Calculated results with some random noise added

Calculations on a complex of a beryllium-on-gallium substitution and an arsenic-on-nitrogen substitution in wurtzite GaN with approximate HSE (remark: As_N–Be_Ga can rearrange into a lower defect) yield a (+/0) defect level above the top of the valence band of 0.63 eV. Calculations on a complex of a substitutional bismuth dopant and a substitutional bismuth dopant in diamond-cubic Ge with approximate HSE yield a (2+/0) defect level above the top of the valence band of 0.18 eV. With approximate HSE, we obtain for a complex of a silicon-on-scandium substitution and a nitrogen-on-oxygen substitution in C-type Sc<sub>2</sub>O<sub>3</sub> (remark: N_O–Si_Sc(+6) may not be converged; the host may rearrange around N_O–Si_Sc(+6)) a (6+/5+) defect level above the top of the valence band of 1.27 eV. Calculations on a complex of an oxygen-site vacancy and an oxygen-site vacancy in theta-Al<sub>2</sub>O<sub>3</sub> (C2/m) with approximate HSE yield an E<sub>bind</sub> (neutral pair from neutral constituents, energy cost of separating the pair) of -0.11 eV. Calculations on a complex of a silicon-on-hafnium antisite and a nitrogen-on-oxygen substitution in zircon-type HfSiO<sub>4</sub> with approximate HSE yield an E<sub>bind</sub> (neutral pair from neutral constituents, energy cost of separating the pair) of 0.35 eV. Calculations on a complex of a zirconium-on-hafnium substitution and a fluorine-on-oxygen substitution in monoclinic HfO<sub>2</sub> (P2<sub>1</sub>/c) with approximate HSE yield an E<sub>bind</sub> ((F<sub>O</sub>-Zr<sub>Hf</sub>)<sup>+</sup> formed from F<sub>O</sub><sup>+</sup> + Zr<sub>Hf</sub><sup>0</sup>, energy cost of separating the pair) of -0.01 eV. With approximate HSE, we obtain for a complex of a fluorine interstitial defect and a gallium-on-indium substitution in bixbyite In<sub>2</sub>O<sub>3</sub> (Ia-3) (remark: Ga_In–F_i(+2) can rearrange into a lower defect; Ga_In–F_i can rearrange into a lower defect; F_i(+1) can rearrange into a lower defect; F_i can rearrange into a lower defect) an E<sub>bind</sub> ((Ga<sub>In</sub>-F<sub>i</sub>)<sup>2+</sup> formed from Ga<sub>In</sub><sup>+</sup> + F<sub>i</sub><sup>+</sup>, energy cost of separating the pair) of 0.57 eV. Calculations on a complex of a strontium-on-lanthanum substitution and a silicon-on-lanthanum substitution in hexagonal La<sub>2</sub>O<sub>3</sub> with approximate HSE (remark: the host may rearrange around Si_La–Sr_La(+2)) yield a (2+/+) defect level above the top of the valence band of 0.35 eV. Calculations on N migration by the interstitial mechanism in LiTaO3 (R3c) (rhombohedral, charge +3) with approximate r²SCAN yield an energy barrier for migration within the (0 0 1) plane of 0.41 eV. With approximate HSE, we obtain for a complex of a titanium-on-hafnium substitution and a fluorine-on-oxygen substitution in ZrHfO<sub>4</sub> (Pc) (ordered alloy) a (2+/+) defect level above the top of the valence band of 0.39 eV. With approximate HSE, we obtain for a complex of a zirconium-on-yttrium substitution and a germanium-on-yttrium substitution in cubic Y<sub>2</sub>O<sub>3</sub> (remark: some electrons of Ge_Y(-2) may be the host's own) an E<sub>bind</sub> ((Ge<sub>Y</sub>-Zr<sub>Y</sub>)<sup>2-</sup> formed from Ge<sub>Y</sub><sup>2-</sup> + Zr<sub>Y</sub><sup>0</sup>, energy cost of separating the pair) of 0.76 eV. Calculations on a complex of a phosphorus-on-carbon substitution and a boron-on-carbon substitution in 4H-SiC with approximate HSE yield an E<sub>bind</sub> ((B<sub>C</sub>-P<sub>C</sub>)<sup>0</sup> formed from B<sub>C</sub><sup>-</sup> + P<sub>C</sub><sup>+</sup>, energy cost of separating the pair) of 0.47 eV. With approximate HSE, we obtain for N on O's site next to interstitial Li in wurtzite ZnO (P63mc) an E<sub>bind</sub> ((N<sub>O</sub>-Li<sub>i</sub>)<sup>0</sup> formed from N<sub>O</sub><sup>-</sup> + Li<sub>i</sub><sup>+</sup>, energy cost of separating the pair) of 0.8 eV. With approximate HSE, we obtain for a complex of a substitutional oxygen dopant and a substitutional boron dopant in diamond (C) a (−/2−) defect level above the top of the valence band of 5.36 eV. Calculations on a complex of a sodium-on-copper substitution and a nitrogen-on-oxygen substitution in cuprite Cu<sub>2</sub>O with approximate HSE yield an E<sub>bind</sub> (n-type limit, E<sub>F</sub> = E<sub>c</sub>, energy cost of separating the pair) of -0.31 eV. With approximate HSE, we obtain for a complex of a nitrogen-site vacancy and a zinc-on-aluminum substitution in wurtzite AlN an E<sub>bind</sub> ((Zn<sub>Al</sub>-V<sub>N</sub>)<sup>2+</sup> formed from Zn<sub>Al</sub><sup>0</sup> + V<sub>N</sub><sup>2+</sup>, energy cost of separating the pair) of 2.55 eV. Calculations on carbon interstitial migration in BN (F-43m) (zinc-blende, q=+2) with approximate r²SCAN yield a migration barrier for 3D percolation of 1.24 eV. Calculations on arsenic interstitial migration in Al<sub>5</sub>Y<sub>3</sub>O<sub>12</sub> (Ia-3d) (garnet, q=+3) with approximate r²SCAN yield a migration barrier E<sub>m</sub> in the [1 1 1] direction of 0.56 eV. With approximate r²SCAN, we obtain for hydrogen interstitial migration in TiSrO<sub>3</sub> (I4/mcm) (tetragonal, q=+1) a migration barrier for 3D percolation of 0.33 eV. With approximate HSE, we obtain for a complex of an arsenic-on-tellurium substitution and a silver-on-cadmium substitution in zinc-blende CdTe (remark: the host may rearrange around Ag_Cd–As_Te(0)) a (2+/0) defect level above the top of the valence band of 0.26 eV. With approximate HSE, we obtain for a complex of a potassium interstitial defect and a carbon-on-oxygen substitution in alpha-quartz SiO<sub>2</sub> (P3<sub>2</sub>21) an E<sub>bind</sub> (neutral pair from neutral constituents, energy cost of separating the pair) of 4.3 eV. Calculations on a sulfur-site vacancy in tungstenite (WS<sub>2</sub>) (P6<sub>3</sub>/mmc) with approximate HSE yield a (0/−) defect level above the top of the valence band of 1.11 eV. Calculations on boron interstitial migration in ZnGaInO<sub>4</sub> (P2/m) (ordered crystalline, q=+3) with approximate HSE yield a migration barrier E<sub>m</sub> in the [0 1 0] direction of 1.52 eV. With approximate HSE, we obtain for a complex of a calcium-on-zirconium substitution and a carbon-on-oxygen substitution in monoclinic ZrO<sub>2</sub> (P2<sub>1</sub>/c) an E<sub>bind</sub> ((C<sub>O</sub>-Ca<sub>Zr</sub>)<sup>4-</sup> formed from C<sub>O</sub><sup>2-</sup> + Ca<sub>Zr</sub><sup>2-</sup>, energy cost of separating the pair) of -1.81 eV.